Output of a DFT surrogate for real and hypothetical materials (not first-principles results)

Cs2BaCd2S4 in C2/m | ML-r2SCAN+rVV10 | effective mass of holes 1.59 m_e
Zr$_{2}$ON$_{2}$ in C2/m | ML-r2SCAN meta-GGA | effective mass of holes 1.29 m_e
LiSiBS$_{4}$ in I$\bar{4}$ | ML-r2SCAN, averaged at 300 K, over all directions | ⟨m$_{h}$*⟩ 1.35 m_e
C$_{5}$H$_{5}$CuIN$_{3}$O$_{2}$ in P2$_{1}$/c | ML-r2SCAN+rVV10 | effective mass of holes 5.1 m_e
C$_{10}$H$_{16}$ in P$\bar{4}$2$_{1}$c | ML-r2SCAN+rVV10 | effective mass of holes 4.7 m_e
Ga$_{6}$OsO$_{12}$ in R$\bar{3}$ | ML-r2SCAN meta-GGA | effective mass of holes 6.3 m_e
Cs$_{2}$Cd$_{3}$TcCl$_{24}$ in P6$_{3}$ | ML-r2SCAN+rVV10 | effective mass of holes 12.6 m_e
C$_{22}$H$_{30}$O$_{6}$F$_{2}$ in P$\bar{1}$ | ML-r2SCAN+rVV10 | effective mass of holes 11.2 m_e